Formula  Method  Remark  Result
junction between germanium and In$_x$Al$_{1-x}$P (x = 0.3125) grown on Ge(001)  ML-HSE06 + SOC  this method failed a lab check  conduction band offset of In$_{0.3125}$Al$_{0.6875}$P with respect to Ge -0.09 eV
InP/In0.6875Ga0.3125As0.625Sb0.375 on In0.625Al0.375As(001)  ML-HSE06 + SOC  this method failed a lab check  conduction band offset of In$_{0.6875}$Ga$_{0.3125}$As$_{0.625}$Sb$_{0.375}$ with respect to InP -0.23 eV